orthorhombic Cr₃C₂ (101)/GaO₃ (100) (Pnma) interface | ML-r²SCAN+rVV10 with HSE06 band edges (remark: this method failed a lab check) | n-type SBH: 1.31 eV
cubic ScPt (110)/hexagonal CaAgAs (10-10) interface | ML-r²SCAN+rVV10 with HSE06 band edges (remark: this method failed a lab check) | n-type SBH: 0.02 eV
hexagonal Cr₂AlC (0001)/cubic GeTe (100) interface | ML-r²SCAN+rVV10 with HSE06 band edges (remark: this method failed a lab check) | n-type SBH: 0.22 eV
orthorhombic LaRh (010)/orthorhombic BaGeO₃ (001) interface | ML-r²SCAN+rVV10 with HSE06 band edges (remark: this method failed a lab check) | n-type SBH: 0.33 eV